# Approximate values from a learned model for materials that may not exist (not simulated directly)

an ML model of the study of adsorption in HSE06 (starting from r²SCAN's structures) predicts that the (100) face of Ca8Pd2Cu (Amm2, #38) has an adsorption energy of OH by HSE06 of -2.4 eV.
ML-RPBE predicts that the (0001) face of Ti2Be17 (P63/mmc, #194) has an adsorption energy of H by RPBE of -0.8 eV.